Estimates for ideal, clean interfaces

Pm-3m PbTiO3(100) on P-3m1 SnSe2(0001) by ML-estimated r2SCAN+rVV10 -> work of separation per unit area 0.45 J/m2
GdAlO3(001) [Pnma]/PtS(101) [P42/mmc] interface by ML-estimated r2SCAN+rVV10 -> work of separation per unit area 0.92 J/m2
BAs(110) [F-43m]/Ag3PO4(110) [P-43n] interface by ML-estimated r2SCAN+rVV10 -> work of separation per unit area 1.34 J/m2
Ni(111) bonded to MoC(10−11) (tungsten carbide type) by ML-estimated r2SCAN+rVV10 (remark: this method has passed no lab check, and failed one on pairs that react) -> interface separation energy 4.06 J/m2
In(110) [I4/mmm]/ErMg(110) [Pm-3m] interface by ML-estimated r2SCAN+rVV10 -> work of separation per unit area 2.01 J/m2
Ti5Te4(100) [I4/m]/AgAlSe2(101) [I-42d] interface by ML-estimated r2SCAN+rVV10 (remark: this method failed a lab check: work of separation) -> work of separation per unit area 0.32 J/m2
Co2FeAl(100) [Fm-3m]/Rb2S(111) [Fm-3m] interface by ML-estimated r2SCAN+rVV10 (remark: this method failed a lab check: work of separation) -> work of separation per unit area 0.25 J/m2
Ti3Al(0001) [P63/mmc]/NdOBr(001) [P4/nmm] interface by ML-estimated r2SCAN+rVV10 (remark: this method failed a lab check: work of separation) -> work of separation per unit area 0.59 J/m2
AlGaAs2(112) [P-4m2] [zincblende (110)]/La2TiO5(100) [Pnma] interface by ML-estimated r2SCAN+rVV10 -> work of separation per unit area 1.89 J/m2
Ni(111) [Fm-3m]/GeTe(100) [Fm-3m] interface by ML-estimated r2SCAN+rVV10 (remark: this method failed a lab check: work of separation) -> work of separation per unit area 2.41 J/m2
P63/mmc Zr(0001) on Pm-3m Ti3InN(111) by ML-estimated r2SCAN+rVV10 -> work of separation per unit area 3.69 J/m2
Sr(10-10) [P63/mmc]/DyH2(110) [Fm-3m] interface by ML-estimated r2SCAN+rVV10 -> work of separation per unit area 0.92 J/m2
P63/mmc AuSn(0001) on P63/mmc Li3P(0001) by ML-estimated r2SCAN+rVV10 (remark: this method failed a lab check: work of separation) -> work of separation per unit area 1.97 J/m2
P41212 Ti5Si4(100) on Immm V3B4(112) by ML-estimated r2SCAN+rVV10 -> work of separation per unit area 4.09 J/m2
TlBr(110) [Pm-3m]/NdRhO3(001) [Pnma] interface by ML-estimated r2SCAN+rVV10 -> work of separation per unit area 1.04 J/m2
RuO2(110) [P42/mnm]/KAlF4(001) [P4/mbm] interface by ML-estimated r2SCAN+rVV10 (remark: this method failed a lab check: work of separation) -> work of separation per unit area 0.18 J/m2
P63/mmc Ho(0001) on P63/mmc Tm(10-11) by ML-estimated r2SCAN+rVV10 -> work of separation per unit area 2.36 J/m2
MnAl(001) [P4/mmm]/GeS(100) [Pnma] interface by ML-estimated r2SCAN+rVV10 (remark: this method failed a lab check: work of separation) -> work of separation per unit area 2 J/m2
NbN(100) [Fm-3m]/HfSiS(001) [P4/nmm] interface by ML-estimated r2SCAN+rVV10 -> work of separation per unit area 1.1 J/m2
Be(0001) bonded to CoSi2(110) (fluorite type) by ML-estimated r2SCAN+rVV10 (remark: this method has passed no lab check, and failed one on pairs that react) -> interface separation energy 3 J/m2
P6/mmm YCu5(0001) on P-3m1 CaCd2P2(0001) by ML-estimated r2SCAN+rVV10 (remark: this method failed a lab check: work of separation) -> work of separation per unit area 1.62 J/m2
SrTl(110) [Pm-3m]/NbAu2(11-20) [P6/mmm] interface by ML-estimated r2SCAN+rVV10 -> work of separation per unit area 2.36 J/m2
Ti3Ge(110) [I-4]/Ra(110) [Im-3m] interface by ML-estimated r2SCAN+rVV10 -> work of separation per unit area 1.36 J/m2
Na(100) [Im-3m]/AlF3(11-20) [R-3c] interface by ML-estimated r2SCAN+rVV10 (remark: this method failed a lab check: work of separation) -> work of separation per unit area 0.71 J/m2